Approximate values: calculated results with some random noise added.

Approximate DFT (r2SCAN) | gallium occupying germanium or silicon sites at the interface of silicon grown on (001)-oriented Si₀.₇₅Ge₀.₂₅ (at a coverage of 1.66 × 10¹⁴ atoms cm⁻²) (remark: the alloy is an ordered stand-in) | impurity energy on the Si sublattice in the first atomic plane of Si₀.₇₅Ge₀.₂₅, referenced to the principal interfacial site | 0.06 eV
In this work, the substitutional impurity energy in the second atomic plane of silicon, referenced to the principal interface site for the Ge/Si(001) heterojunction with Zn on an interfacial Ge or Si site (at a coverage of 1.69 × 10¹⁴ atoms cm⁻²) at the approximate DFT (r2SCAN) level is 0.58 eV.
Within the approximate DFT (r2SCAN) approximation, the ΔE vs. main interface site (Ge site, Ge interior) for Bi in place of Ge or Si at the interface of Ge on Si0.25Ge0.75(001) (1.59×10¹⁴ per cm²) (remark: the alloy is an ordered stand-in) takes the value -0.02 eV.
In the approximate DFT (r2SCAN) description of indium occupying germanium or silicon sites at the interface of silicon grown on (001)-oriented Si₀.₇₅Ge₀.₂₅ (at a coverage of 1.66 × 10¹⁴ atoms cm⁻²) (remark: the alloy is an ordered stand-in), the E(Ge site, bulk Si₀.₇₅Ge₀.₂₅) − E(main interface site) is 0.02 eV.
Density functional theory with approximate DFT (r2SCAN) puts the substitutional impurity energy in the second atomic plane of silicon, referenced to the principal interface site for Sn incorporated on Ge or Si sites at the boundary between the Si₀.₇₅Ge₀.₂₅ layer and the underlying Si(110) (at a coverage of 1.19 × 10¹⁴ atoms cm⁻²) (remark: the alloy is an ordered stand-in) at about 0.0 eV.
The approximate hybrid DFT (HSE06) data give the relative energy (Ga site in the 2nd atomic layer of GaAs vs. main interface site) for Mn in place of Al or Ga at the interface of Al0.5Ga0.5As on GaAs(001) (1.56×10¹⁴ per cm²) as about 0.01 eV.
Density functional theory with approximate hybrid DFT (HSE06) puts the ΔE vs. main interface site (Si site, Si interior) for beryllium occupying germanium or silicon sites at the interface of silicon grown on (001)-oriented Si₀.₇₅Ge₀.₂₅ (at a coverage of 1.66 × 10¹⁴ atoms cm⁻²) (remark: the alloy is an ordered stand-in) at 0.33 eV.
Here the relative energy (N site in the 2nd atomic layer of GaN vs. main interface site) for Se in place of N at the interface of AlN on GaN(0001) (2.85×10¹⁴ per cm²) is given by approximate hybrid DFT (HSE06) as about 0.10 eV.
For reference, the approximate hybrid DFT (HSE06) ΔE vs. main interface site (Si site, Si interior) for Al in place of Ge or Si at the interface of Ge on Si(111) (1.95×10¹⁴ per cm²) is 0.6 eV.
Note that the approximate DFT (r2SCAN) relative energy (Ga site in the 2nd atomic layer of In₀.₂₅Ga₀.₇₅As vs. main interface site) for Mn in place of Ga or In at the interface of In0.25Ga0.75As on GaAs(001) (1.56×10¹⁴ per cm²) is 0.0 eV.
For the Li interstitial at the interface between GaAs and the Ge(110) substrate (at a coverage of 1.46 × 10¹⁴ atoms cm⁻²), the approximate DFT (r2SCAN) energy change on moving from the main interface site to an interstitial site in the interior of GaAs is about 0.1 eV.
Using approximate hybrid DFT (HSE06), we find that the E(Ga site, bulk GaAs) − E(main interface site) for Be in place of Al or Ga at the interface of Al0.25Ga0.75As on GaAs(001) (1.56×10¹⁴ per cm²) is about -0.1 eV.
[approximate DFT (r2SCAN)] The E(Al site, bulk Al₀.₂₅Ga₀.₇₅As) − E(main interface site) for the Be-on-Al or Be-on-Ga substitutional defect at the interface of Al₀.₂₅Ga₀.₇₅As on (001) GaAs (at a coverage of 1.56 × 10¹⁴ atoms cm⁻²) is 0.01 eV.
The energy with respect to the principal interfacial site when replacing Ga in the eighth atomic plane of In₀.₅Ga₀.₅P obtained with approximate DFT (r2SCAN) for Sc in place of Al, Ga or In at the interface of In0.5Al0.5P on In0.5Ga0.5P(001) (1.55×10¹⁴ per cm²) is 0.05 eV.
Modelling Li as an interstitial at the interface of Ge on Si(111) (1.95×10¹⁴ per cm²) with approximate DFT (r2SCAN), one finds that the energy difference, interfacial interstitial minus principal interface site is about 0.04 eV.
